Output of a DFT surrogate for possibly hypothetical materials

A neutral N vacancy in La3GeN in Pm-3m (N-rich) was studied in ML-r2SCAN meta-GGA, where its E_form equals 3.61 eV. Within ML-r2SCAN+U+rVV10, orthorhombic vanadium tungsten oxide V2W3O12(011) in Cmm2 is found to have a surface energy per unit area of 1.00 J m-2.